Source of all values: a machine-learned model estimating the named method's output, not calculations or measurements. Some random noise has been added.

With surrogate r²SCAN, the segregation energy (minimum dopant energy over interface sites minus its energy within the semiconductor) for Ga substituting for Si where NiGe meets SiGe(100) (remark: an idealized interface) is about -0.4 eV.
The interface segregation energy (lowest-energy interface site minus semiconductor bulk site) obtained with surrogate r²SCAN for the Ge_Si substitutional defect at the plane of contact between Mo3Ge (A15) and Si(110) (remark: an idealized interface) is about -0.19 eV.
As for the W_i defect located at the Si(111)/CuZn (relaxed from COD 9008814) boundary (remark: an idealized interface), the segregation energy (dopant energy at the best interface site minus that inside the semiconductor) with surrogate r²SCAN comes out at -1.4 eV.
The surrogate r²SCAN prediction for the interfacial dopant segregation energy of one Mg atom in place of a host Si atom at the Si(110) face beneath a layer of Nb3Pt (relaxed from COD 1538015) (remark: an idealized interface) is -2.77 eV.
What does surrogate r²SCAN give for the interface segregation energy (referenced to the dopant inside the semiconductor, negative if the best interface site attracts it) of substitutional Te at the SiGe(100) face beneath a layer of NiSi (remark: an idealized interface)? -2.18 eV.
Surrogate r²SCAN | the Li_i defect located at the Si(111)/HfGe (FeB type) boundary (remark: an idealized interface) | best-site segregation energy (interface minus semiconductor interior) | -0.13 eV
The surrogate r²SCAN prediction for the interface segregation energy (lowest-energy interface site minus semiconductor bulk site) of an interface between Lu and SiGe(110) containing one N atom in place of a host Si atom (remark: an idealized interface) is -3.5 eV.
The surrogate r²SCAN prediction for the best-site segregation energy of the vanadium interstitial at the interface that Ge(110) forms with RhTe2 (remark: an idealized interface) is about -2.93 eV.
In the case of substitutional S on the Ge site at the interface that Ge(100) forms with Mo3Si (remark: an idealized interface), the segregation energy (minimum dopant energy over interface sites minus its energy within the semiconductor) from surrogate r²SCAN is about -2.86 eV.
Q: What is the surrogate r²SCAN segregation energy per dopant atom for substitutional In at the interface between Ti5Si3 and Ge(100) (remark: an idealized interface)? A: about -0.97 eV.
The surrogate r²SCAN segregation energy for Al at an interstitial site at the interface that SiGe(110) forms with V5Si3 (relaxed from COD 1539602) (remark: an idealized interface) is about -2.9 eV.
This section concerns Y3Au2 on Si(100) with the N-on-Si substitution at the interface (remark: an idealized interface), whose interface segregation energy (referenced to the dopant inside the semiconductor, negative if the best interface site attracts it) in surrogate r²SCAN is -3.4 eV.
Surrogate r²SCAN | one Mn atom in an interstitial position at the Si(111) face beneath a layer of Pd5B2 (remark: an idealized interface) | segregation energy per dopant atom | -1.51 eV
